Surrogate-model predictions

1. CrN(100)/Co3O4(100) junction: surrogate r²SCAN+rVV10 work of interfacial separation 2.27 J/m^2
2. Ag(001)/TiAl-terminated Ti3AlN(001) (antiperovskite structure): surrogate r²SCAN+rVV10 (remark: this method has passed no lab check, and failed one on pairs that react) work of separation (WoS) 2.32 J/m^2
3. Fm-3m PmPo(100) on Fm-3m KBr(100): surrogate r²SCAN+rVV10 (remark: this method failed a lab check: work of separation) work of interfacial separation 0.57 J/m^2
4. WB2(0001)/fcc Co(100) junction: surrogate r²SCAN+rVV10 work of interfacial separation 5.95 J/m^2